Machine-learning estimates, not calculations

cubic CuBr(100) with a hexagonal LiPd(10$\bar{1}$0) overlayer by estimated r2SCAN+rVV10 (remark: this method failed a lab check: work of separation) -> interface separation energy 1.5 J m⁻²
Pm-3n V3Si(100) on Fd-3m Ge(111) by estimated r2SCAN+rVV10 (remark: this method failed a lab check: work of separation) -> interface separation energy 2.9 J m⁻²
R-3m Pt2Te3(0001) on P6/mmm HfB2(0001) by estimated r2SCAN+rVV10 -> interface separation energy 2.4 J m⁻²
P63mc PbI2(0001) on Fm-3m Mg2Sn(111) by estimated r2SCAN+rVV10 -> interface separation energy 0.4 J m⁻²
Tl(0001)–Nb$_2$C(0001) interface by estimated r2SCAN+rVV10 (remark: this method has passed no lab check, and failed one on pairs that react) -> work of interfacial separation per unit area 2.3 J m⁻²
face-centered cubic Pd(100) with a cubic Fe(111) overlayer by estimated r2SCAN+rVV10 -> interface separation energy 3.9 J m⁻²
cubic Nb$_3$Sn(110) with a tetragonal Fe$_2$B(001) overlayer by estimated r2SCAN+rVV10 -> interface separation energy 4.6 J m⁻²
Fd-3m Ti2C(110) on Ima2 Sr2In2O5(100) by estimated r2SCAN+rVV10 (remark: this method failed a lab check: work of separation) -> interface separation energy 5.7 J m⁻²
cubic SrPd$_2$(111) with a face-centered cubic Pt(100) overlayer by estimated r2SCAN+rVV10 -> interface separation energy 3 J m⁻²
cubic Laves phase MgCu$_2$(100) with a monoclinic TaAs$_2$(20$\bar{1}$) overlayer by estimated r2SCAN+rVV10 -> interface separation energy 2.2 J m⁻²
I41md NbAs(001) on P63/mmc Re(0001) by estimated r2SCAN+rVV10 -> interface separation energy 4.9 J m⁻²
orthorhombic Ni$_3$B(011) with a tetragonal NbAs(103) overlayer by estimated r2SCAN+rVV10 -> interface separation energy 3.1 J m⁻²
orthorhombic NiSi(001) with a tetragonal Nb$_5$Se$_4$(100) overlayer by estimated r2SCAN+rVV10 -> interface separation energy 1.5 J m⁻²
hexagonal HfB$_2$(11$\bar{2}$0) with a tetragonal ZrAl$_3$(001) overlayer by estimated r2SCAN+rVV10 -> interface separation energy 3.4 J m⁻²
Fm-3m Li2S(111) on P-3m1 La2O3(01-11) by estimated r2SCAN+rVV10 -> interface separation energy 0.9 J m⁻²
Fm-3m Pt(111) on Pnma Sr3GeO(010) by estimated r2SCAN+rVV10 (remark: this method failed a lab check: work of separation) -> interface separation energy 2.2 J m⁻²